# Neural-network predictions for real and hypothetical materials

Q: What does ML-RPBE give for the (001) surface of AsNb38O39 in Pmmm?
A: The RPBE-calculated nitrogen adsorption energy ΔE_N* is -1.27 eV.

Q: What does ML-HSE give for orthorhombic RbHSe in Amm2?
A: The predicted E_gap is 2.77 eV.

Task: estimate the ML-r²SCAN with HSE06 band edges result for the interface between TiIr and BAs(110) (remark: this method failed a lab check).
Answer: φBn 1.41 eV

Task: estimate the ML-r²SCAN+rVV10 result for the antimonene monolayer/Re(0001) interface.
Answer: unrelaxed work of separation W_sep 1.57 J m-2